| Crystal | Space group | System | Functional | Remark | Acceptor ionization energy (0/−1) [eV] |
|---|---|---|---|---|---|
| calcium indium phosphide CaIn2P2 | P63/mmc | C dopant on a P site (C_{P}) | ML-r²SCAN with HSE06 band edges | further charges may be stable | 0.0 |
| roterbärite (PdCuBiSe3) | - | Eu dopant on a Bi site (Eu_{Bi}) | ML-r²SCAN with HSE06 band edges | further charges may be stable | 0.4 |
| zinc aluminum oxide ZnAl10O16 | R3m | Li dopant on a Zn site (Li_{Zn}) | ML-hybrid DFT (HSE06) | further charges may be stable | 0.7 |
| ZnMg2OS2 | Cmc21 | Zn vacancy (V_{Zn}) | ML-r²SCAN with HSE06 band edges | further charges may be stable | 1.6 |
| GeAl2As3 | C2/m | C on As's site | ML-r²SCAN+rVV10 with HSE06 band edges | further charges may be stable | 0.1 |
| Cu2SnGeSe4 | P1 | Cu vacancy | ML-r²SCAN with HSE06 band edges | further charges may be stable | 0.0 |
| barium tin sulfide Ba2SnS5 | P21/c | Sn on the Ba site (Sn_{Ba}) | ML-r²SCAN with HSE06 band edges | further charges may be stable | 2.2 |
| SrSiN2 | Pbca | interstitial N | ML-hybrid DFT (HSE06) | further charges may be stable | 1.9 |
| InKGeSe4 | I-4 | K vacancy (V_{K}) | ML-DD-RSH-CAM | further charges may be stable | 0.7 |
| zinc indium tin phosphide ZnIn2SnP4 | I-42m | Al dopant on a Sn site (Al_{Sn}) | ML-r²SCAN with HSE06 band edges | further charges may be stable | 0.0 |
| rubidium sodium tungsten oxide RbNaWO4 | Cc | Na vacancy (V_{Na}) | ML-r²SCAN with HSE06 band edges | further charges may be stable | 1.7 |
| Na2ZnSi5O12 | P2/c | Na on Zn's site | ML-r²SCAN with HSE06 band edges | further charges may be stable | 1.6 |